{"compound": "Al3Rb5K4As3H9", "space_group": "P-1, No. 2", "method": "ML-hybrid DFT (HSE06)", "predicted band gap [eV]": 2.7}
{"compound": "Pt3Ga3As", "space_group": "R3m", "method": "ML-hybrid DFT (HSE06)", "predicted band gap [eV]": 0.0}
{"compound": "SnGeMoO6", "space_group": "P4_2nm, No. 102", "method": "ML-hybrid DFT (HSE06)", "predicted band gap [eV]": 1.8}
{"compound": "ZrAl4C4 (zirconium aluminum carbide)", "space_group": "P6_3mc, No. 186", "method": "ML-hybrid DFT (HSE06)", "predicted band gap [eV]": 0.4}